Neural-network predictions (not simulated directly):

[ML-r2SCAN] Sr6ErB12Pt21 (P321): width of hyperbolic range = 0.000 eV
[ML-r2SCAN] Pt8PdGa7Nb48 (Cmce): interband ε2 (2 eV) = 30.1
[ML-r²SCAN + SOC] HfSr3Ge2O9 (P-3m1): conduction spin splitting = 0.0 meV
[ML-r2SCAN] Cu2AlHo2 (P4/mbm): vibrational free energy (50 K) = 23.5 meV/atom
[ML-r²SCAN+rVV10] AgSrBiBr6 (P312): electron mass (in the ab plane) = 0.79 m_e
[ML-r²SCAN shifted to the HSE06 gap] IrLa2Sr3O9 (F23): refractive index at long wavelengths = 2.18
[ML-r2SCAN] FeMg2Rb2H8 (Pbam): mean sound speed = 3.21 km/s
[ML-r2SCAN] Al2Ga4Ag2Mg3 (P-3m1): width of hyperbolic range = 0.000 eV
[ML-r²SCAN+rVV10] ZrMoO5 (Pnma): volume = 17.3 Å³ per atom
[ML-r²SCAN+rVV10] P63/mcm Sc5Si3(10-10) on P63/mmc PdTe(10-10): shortest distance across = 2.46 Å
[ML-r2SCAN] BiRu2Ti2As (Pm): cohesive energy with spin-orbit coupling = 4.92 eV/atom
[ML-r²SCAN and HSE06] Y3IrO7 (Cmcm): highest polar longitudinal frequency = 747 cm-1